According to ML-DFT-r2SCAN, Cu2Co4La3 (#164) has a product of bulk resistivity and mean free path (ρ_0λ) along the optimal axis of 19.7 ×10⁻¹⁶ Ω m². According to ML-DFT-r2SCAN, IrRhCo2 (#25) has a product of bulk resistivity and mean free path (ρ_0λ) along the optimal axis of 6.04 ×10⁻¹⁶ Ω m². At the ML-r2SCAN+rVV10 level, BaSiSnBi (#5) shows a product of bulk resistivity and mean free path (ρ_0λ) along the optimal axis of 23.6 ×10⁻¹⁶ Ω m². At the ML-DFT-r2SCAN level, Ru4Ir6Be5Mn5 (#123) shows a product of bulk resistivity and mean free path (ρ_0λ) along the optimal axis of 9.9 ×10⁻¹⁶ Ω m².